formula; space group; case; method; median lifetime (heat carriers) [ps]
Ag2Ni(CO3)2; R-3, no. 148; at a temperature of 300 K; ML-DFT-r2SCAN; 2.6
Ca6CrCo2PtO12; P-43n, no. 218; at a temperature of 300 K; ML-r²SCAN+U; 3.6
Sr3Am(BO3)3; R-3, no. 148; at a temperature of 300 K; ML-DFT-r2SCAN; 4
CdPuO4; Cmmm; at 300 K; ML-DFT-r2SCAN; 12